ML estimates for materials that may not exist (not simulated directly).

ML-DFT-r2SCAN predicts that orthorhombic CrP2N2 (Pnnm) (for T = 300 K) has a frequency below which heat is carried (90%) of 274 cm-1. ML-r2SCAN+rVV10 gives trigonal BaCd5P4 (P-3m1) (for T = 300 K) a frequency below which heat is carried (90%) of 125 cm-1. ML-DFT-r2SCAN gives rhombohedral BaHf4(PO4)6 (R-3) (for T = 300 K) a frequency below which heat is carried (90%) of 247 cm-1. ML-r2SCAN+U gives monoclinic KCrUO6 (P2_1/c) (for T = 300 K) a frequency below which heat is carried (90%) of 414 cm-1. ML-DFT-r2SCAN gives RbAuO2 (Pmmm) (at 300 K) a frequency below which heat is carried (90%) of 239 cm-1. ML-DFT-r2SCAN gives tetragonal NaCa7Be7Pt2S17 (I-42d) (for T = 300 K) a frequency below which heat is carried (90%) of 187 cm-1. ML-DFT-r2SCAN gives tetragonal CuTiRuO6 (P4_2nm) (for T = 300 K) a frequency below which heat is carried (90%) of 212 cm-1. ML-DFT-r2SCAN predicts that Li9NO3 (Pm-3m) (at 300 K) has a frequency below which heat is carried (90%) of 331 cm-1. ML-r2SCAN+rVV10 predicts that rhombohedral CaYPS (R3m) (for T = 300 K) has a frequency below which heat is carried (90%) of 178 cm-1. ML-r2SCAN+U gives rhombohedral CaMnF6 (R-3) (for T = 300 K) a frequency below which heat is carried (90%) of 238 cm-1. ML-DFT-r2SCAN gives orthorhombic KLi2P (Pmmn) (for T = 300 K) a frequency below which heat is carried (90%) of 222 cm-1. ML-DFT-r2SCAN predicts that tetragonal Sr8NdTiNbO14 (I4/m) (for T = 300 K) has a frequency below which heat is carried (90%) of 227 cm-1. ML-DFT-r2SCAN gives rhombohedral SbRhF6 (R-3) (for T = 300 K) a frequency below which heat is carried (90%) of 160 cm-1. ML-r2SCAN+rVV10 predicts that cubic K2ReCl3F3 (P2_13) (for T = 300 K) has a frequency below which heat is carried (90%) of 76 cm-1. ML-DFT-r2SCAN predicts that triclinic Cs2Ba2SbP (P-1) (for T = 300 K) has a frequency below which heat is carried (90%) of 100 cm-1. ML-r2SCAN+rVV10 predicts that hexagonal Ca3Sr3As4P2 (P-62m) (for T = 300 K) has a frequency below which heat is carried (90%) of 121 cm-1. ML-r2SCAN+U predicts that triclinic CoFe3O8 (P1) (for T = 300 K) has a frequency below which heat is carried (90%) of 197 cm-1. ML-DFT-r2SCAN predicts that Na3Zr3Sc3Se4S8 (I-42d) (at 300 K) has a frequency below which heat is carried (90%) of 175 cm-1. ML-r2SCAN+rVV10 gives LaInSeS2 (P212121) (at 300 K) a frequency below which heat is carried (90%) of 110 cm-1. ML-r2SCAN+rVV10 gives monoclinic Sr5BaS6 (C2/m) (for T = 300 K) a frequency below which heat is carried (90%) of 111 cm-1. ML-DFT-r2SCAN predicts that hexagonal La3NiAlS7 (P6_3) (for T = 300 K) has a frequency below which heat is carried (90%) of 85 cm-1. ML-DFT-r2SCAN gives hexagonal Pr2MgNiO6 (P6_3mc) (for T = 300 K) a frequency below which heat is carried (90%) of 329 cm-1. ML-r2SCAN+rVV10 gives cubic KCu2PSe4 (P2_13) (for T = 300 K) a frequency below which heat is carried (90%) of 82 cm-1. ML-DFT-r2SCAN predicts that orthorhombic Cs3Ti3Si2Rh3O16 (Pna2_1) (for T = 300 K) has a frequency below which heat is carried (90%) of 337 cm-1. ML-DFT-r2SCAN gives Y2GeO4(CO3) (P-1) (at 300 K) a frequency below which heat is carried (90%) of 189 cm-1. ML-DFT-r2SCAN gives monoclinic LiSbB2O6 (Cc) (for T = 300 K) a frequency below which heat is carried (90%) of 154 cm-1. ML-r2SCAN+U predicts that tetragonal Si2NiO6 (P4_2/mnm) (for T = 300 K) has a frequency below which heat is carried (90%) of 346 cm-1. ML-DFT-r2SCAN predicts that cubic Li4Al3Si3O12Br (P-43n) (for T = 300 K) has a frequency below which heat is carried (90%) of 144 cm-1. ML-r2SCAN+U gives rhombohedral gadolinium chromium borate (for T = 300 K) a frequency below which heat is carried (90%) of 256 cm-1. ML-r2SCAN+U gives Ba3MgGeO6 (R-3c) (at 300 K) a frequency below which heat is carried (90%) of 187 cm-1. ML-r2SCAN+rVV10 gives CsYTe2 (P-31c) (at 300 K) a frequency below which heat is carried (90%) of 91 cm-1. ML-r2SCAN+rVV10 gives KCeS4 (P4/nbm) (at 300 K) a frequency below which heat is carried (90%) of 118 cm-1.